Machine-learning estimates, not calculations

compound; theory; remark; work of separation [J/m²]
rhombohedral HgIn (11-20)/AlB2-type YbSi2 (11-21) junction; ML-estimated r2SCAN+rVV10; -; 1.35
Im-3m Na(110) on P4/mbm Hf3Si2(100); ML-estimated r2SCAN+rVV10; -; 1.17
Cmcm HfSi2(010) on Fd-3m ZnGa2O4(100); ML-estimated r2SCAN+rVV10; this method failed a lab check: work of separation; 2.78
Sr (111)/W5Si3 (101); ML-estimated r2SCAN+rVV10; this method has passed no lab check, and failed one on pairs that react; 2.28
hexagonal MoTe2 (0001)/orthorhombic SiSe2 (010) junction; ML-estimated r2SCAN+rVV10; -; 0.22
bcc Li (110)/trigonal SiO2 (10-11) junction; ML-estimated r2SCAN+rVV10; this method failed a lab check: work of separation; 3.17
P6/mmm YSi2(10-11) on P42/n Nb3Si(100); ML-estimated r2SCAN+rVV10; -; 3.16
α-MoGe2 (101)/rosiaite-type PbSb2O6 (10-12) junction; ML-estimated r2SCAN+rVV10; this method failed a lab check: work of separation; 1.88
P6/mmm LaGa2(0001) on Fm-3m PbSe(111); ML-estimated r2SCAN+rVV10; this method failed a lab check: work of separation; 1.94
La (001)/Si-ended Ti3SiC2 (0001); ML-estimated r2SCAN+rVV10; this method has passed no lab check, and failed one on pairs that react; 3.13
Pm-3m TmAu(100) on P-3m1 CaZn2P2(0001); ML-estimated r2SCAN+rVV10; this method failed a lab check: work of separation; 2.08
C40 NbGe2 (10-10)/monoclinic ZnWO4 (010) junction; ML-estimated r2SCAN+rVV10; this method failed a lab check: work of separation; 1.36